# Surrogate-model predictions for real and hypothetical materials (not simulated directly)

When Ca3Al2TiO8 [P21] is calculated with ML-r2SCAN shifted to the HSE06 gap, the direct absorption at 589 nm is 0 per μm.
When K5NaF6 [C2/m] is calculated with ML-r2SCAN shifted to the HSE06 gap + SOC, the direct absorption at 589 nm is 0 per μm.
When AcCoO₆U [No. 163] is calculated with ML-r2SCAN+U shifted to the HSE06 gap, the direct absorption at 589 nm is 0 per μm.
When AgBr₆CaCe [No. 46] is calculated with ML-r2SCAN+U shifted to the HSE06 gap, the direct absorption at 589 nm is 0 per μm.
We ran ML-r2SCAN+U shifted to the HSE06 gap on B₄Mo₃O₁₂Ra [No. 5] and found that its direct absorption at 589 nm is 1 per μm.
We ran ML-r2SCAN shifted to the HSE06 gap on AgCl₆RbTc [No. 163] and found that its direct absorption at 589 nm is 0 per μm.
When Ag₃AuCsRbSe₅Ti [No. 2] is calculated with ML-r2SCAN+rVV10 shifted to the HSE06 gap, the direct absorption at 589 nm is 0 per μm.
When F₅PSr [No. 14] is calculated with ML-r2SCAN shifted to the HSE06 gap, the direct absorption at 589 nm is 0 per μm.
When LaO₈RbS₂ [No. 2] is calculated with ML-r2SCAN shifted to the HSE06 gap, the direct absorption at 589 nm is 0 per μm.
We ran ML-r2SCAN+rVV10 shifted to the HSE06 gap on HPPt₂S₅ [No. 33] and found that its direct absorption at 589 nm is 0 per μm.
We ran ML-r2SCAN shifted to the HSE06 gap + SOC on Ba₂InNpO₆ [No. 12] and found that its direct absorption at 589 nm is 0 per μm.
We ran ML-r2SCAN shifted to the HSE06 gap + SOC on BIn₃S₆ [No. 36] and found that its direct absorption at 589 nm is 1 per μm.
We ran ML-r2SCAN shifted to the HSE06 gap on AgGdS₃Sn [No. 63] and found that its direct absorption at 589 nm is 0 per μm.
We ran ML-r2SCAN shifted to the HSE06 gap on Ca₈MoNb₆O₂₆ [No. 2] and found that its direct absorption at 589 nm is 0 per μm.
When GdO₃Si [No. 148] is calculated with ML-r2SCAN+rVV10 shifted to the HSE06 gap, the direct absorption at 589 nm is 0 per μm.
We ran ML-r2SCAN+rVV10 shifted to the HSE06 gap on GeH₂C₃NO [No. 166] and found that its direct absorption at 589 nm is 0 per μm.
When BiF₆Sc [No. 38] is calculated with ML-r2SCAN shifted to the HSE06 gap, the direct absorption at 589 nm is 0 per μm.
We ran ML-r2SCAN shifted to the HSE06 gap on Mo₈O₃₅Pb₃Rb₉Sn₂ [No. 15] and found that its direct absorption at 589 nm is 0 per μm.
When LiMn(SO4)F [P-1] is calculated with ML-r2SCAN+U shifted to the HSE06 gap, the direct absorption at 589 nm is 0 per μm.
We ran ML-r2SCAN shifted to the HSE06 gap on BeCdO₂ [No. 122] and found that its direct absorption at 589 nm is 0 per μm.
We ran ML-r2SCAN+rVV10 shifted to the HSE06 gap on C18H13Cl2NO3 [P-1] and found that its direct absorption at 589 nm is 0 per μm.
We ran ML-r2SCAN+rVV10 shifted to the HSE06 gap on Cs₃SnTe₃ [No. 12] and found that its direct absorption at 589 nm is 3 per μm.
We ran ML-r2SCAN+rVV10 shifted to the HSE06 gap on CeNpSe₄Tl₂ [No. 10] and found that its direct absorption at 589 nm is 0 per μm.
When Cs2LaScF8 [P2/c] is calculated with ML-r2SCAN shifted to the HSE06 gap, the direct absorption at 589 nm is 0 per μm.